Estimates, from a fitted model

# ML-estimated bandgap [electron-volts]; ML-estimated room-temperature thermal conductivity [W/(m K)]; ML-estimated enthalpy of formation from the elements [eV/atom]
SiGeSe3, 1.92 1.6 -0.44
Y2.94Sc0.06GaS6, 2.80 1.9 -2.0
Ga0.878In0.122As0.15Sb0.85, 0.61 5.1 -0.22
CsGe0.6Sn0.4Br3, 2.08 0.43 -1.3
ErV2AlO8, 3.28 4.4 -3.0
BeH2SO4, 7.70 3.0 -1.7
Ca3S4, 2.73 2.8 -2.0
Sr8.007Si2.043Bi7.919Sb0.03Se24, 0.84 0.45 -1.1
Fe1.57Mg0.43SiO4, 3.39 2.8 -2.4
Ba5Cd(In2Se5)3, 2.17 0.57 -1.3
Sb4H8N6O19, 3.56 2.0 -0.72
Cs2HgSe2(Ag2O)2, 1.30 0.46 -0.67
CaGaO2, 3.87 6.2 -2.7
Zn0.9S0.7Ga0.1P0.3, 2.51 4.7 -0.8
Li4Dy3CdPO10, 5.05 1.4 -2.9
RbGa3S5, 3.55 1.5 -1.1